Learned estimates of DFT results for possibly hypothetical materials.

Task: estimate the ML-HSE06+SOC result for GaAs1−xSbx (x = 0.875)/In0.9375Ga0.0625As0.9375Sb0.0625, strained to In0.625Al0.375As (001) (remark: this method failed a lab check).
Answer: conduction band lineup (In0.9375Ga0.0625As0.9375Sb0.0625 measured from GaAs0.125Sb0.875) -0.9 eV

Q: What does ML-HSE06+SOC give for In0.9375Ga0.0625As/Hg0.3125Mg0.6875Se on InAs(001) (remark: this method failed a lab check)?
A: The conduction band lineup (Hg0.3125Mg0.6875Se measured from In0.9375Ga0.0625As) is 0.6 eV.

Q: What does ML-HSE06+SOC give for GaAs1−xSbx (x = 0.4375)/In0.75Al0.0625Ga0.1875As0.8125Sb0.1875, strained to ZnTe (001) (remark: this method failed a lab check)?
A: The conduction band lineup (In0.75Al0.0625Ga0.1875As0.8125Sb0.1875 measured from GaAs0.5625Sb0.4375) is -0.3 eV.

Task: estimate the ML-HSE06+SOC result for MgS0.9375Se0.0625/In0.5Al0.5As0.375P0.625 on InAs(001) (remark: this method failed a lab check).
Answer: conduction band lineup (In0.5Al0.5As0.375P0.625 measured from MgS0.9375Se0.0625) -0.5 eV

Task: estimate the ML-HSE06+SOC result for InxGa1−xP (x = 0.6875)/GaAs1−xPx (x = 0.875), strained to GaAs (001) (remark: this method failed a lab check).
Answer: conduction band lineup (GaAs0.125P0.875 measured from In0.6875Ga0.3125P) 0.1 eV

Task: estimate the ML-HSE06+SOC result for InxAl1−xSb (x = 0.125)/AlxGa1−xSb (x = 0.375), strained to GaP0.8125Sb0.1875 (001) (remark: this method failed a lab check).
Answer: conduction band lineup (Al0.375Ga0.625Sb measured from In0.125Al0.875Sb) 0.2 eV

Q: What does ML-HSE06+SOC give for InxGa1−xAs (x = 0.625)/In0.0625Al0.625Ga0.3125As0.6875Sb0.3125, strained to InP (110) (remark: this method failed a lab check)?
A: The conduction band lineup (In0.0625Al0.625Ga0.3125As0.6875Sb0.3125 measured from In0.625Ga0.375As) is 0.9 eV.

Task: estimate the ML-HSE06+SOC result for AlAs1−xPx (x = 0.4375)/In0.125Al0.5Ga0.375As0.25Sb0.75, strained to GaSb (001) (remark: this method failed a lab check).
Answer: conduction band lineup (In0.125Al0.5Ga0.375As0.25Sb0.75 measured from AlAs0.5625P0.4375) 0.6 eV

Task: estimate the ML-HSE06+SOC result for MgS0.4375Se0.5625/Ga0.25Al0.75As0.6875Sb0.3125 on GaAs(001) (remark: this method failed a lab check).
Answer: conduction band lineup (Ga0.25Al0.75As0.6875Sb0.3125 measured from MgS0.4375Se0.5625) -0.1 eV

Task: estimate the ML-HSE06+SOC result for CdxMg1−xS (x = 0.75)/Zn0.4375Cd0.5625S0.6875Te0.3125, strained to InP (001) (remark: this method failed a lab check).
Answer: conduction band lineup (Zn0.4375Cd0.5625S0.6875Te0.3125 measured from Cd0.75Mg0.25S) 0.0 eV

Task: estimate the ML-HSE06+SOC result for GaP/InxAl1−xP (x = 0.25), strained to GaAs (001) (remark: this method failed a lab check).
Answer: conduction band lineup (In0.25Al0.75P measured from GaP) -0.1 eV

Q: What does ML-HSE06+SOC give for Si1−xGex (x = 0.625)/Si1−xSnx (x = 0.0625), strained to GaAs (110) (remark: this method failed a lab check)?
A: The conduction band lineup (Si0.9375Sn0.0625 measured from Si0.375Ge0.625) is -0.3 eV.

Task: estimate the ML-HSE06+SOC result for AlAs0.25P0.6875Sb0.0625/AlAs1−xPx (x = 0.375), strained to GaAs (110) (remark: this method failed a lab check).
Answer: conduction band lineup (AlAs0.625P0.375 measured from AlAs0.25P0.6875Sb0.0625) 0.1 eV

Task: estimate the ML-HSE06+SOC result for Al0.6875Ga0.3125P0.875Sb0.125/AlxGa1−xP (x = 0.75), strained to GaP (001) (remark: this method failed a lab check).
Answer: conduction band lineup (Al0.75Ga0.25P measured from Al0.6875Ga0.3125P0.875Sb0.125) 0.0 eV

Task: estimate the ML-HSE06+SOC result for AlAs1−xPx (x = 0.5)/Al0.5Ga0.5As0.75Sb0.25, strained to InP (001) (remark: this method failed a lab check).
Answer: conduction band lineup (Al0.5Ga0.5As0.75Sb0.25 measured from AlAs0.5P0.5) 0.4 eV

Task: estimate the ML-HSE06+SOC result for MgSe0.8125Te0.1875/In0.875Ga0.125As0.6875Sb0.3125 on GaSb(001) (remark: this method failed a lab check).
Answer: conduction band lineup (In0.875Ga0.125As0.6875Sb0.3125 measured from MgSe0.8125Te0.1875) -1.2 eV